Machine-learning estimates, not calculations

Formula & Functional & Remark & Interfacial work of separation [J m-2] \\
\hline
Re(0001) grown on CoSi(111) & estimated r2SCAN+rVV10 & - & 4.5 \\
C40-type TaSi2(10−11) covered by Cu(001) & estimated r2SCAN+rVV10 & this method has passed no lab check, and failed one on pairs that react & 3.2 \\